Estimates, from a fitted model

For each compound: ML-estimated Debye temperature [K]; ML-estimated formation enthalpy [eV/atom]; ML-estimated rigidity [GPa]; ML-estimated incompressibility [GPa]
ZnCu₃As 249 -0.10 32.5 98
Cr₃Hg₂Se₃Br₃Cl₄ 161 -0.90 12.9 25.9
orthorhombic MgSb (Pbca) 248 -0.37 23.6 42.0
Mn₄CoSi₃ 550 -0.38 94 159
ordered Al₀.₄In₀.₆As 283 -0.41 33.5 67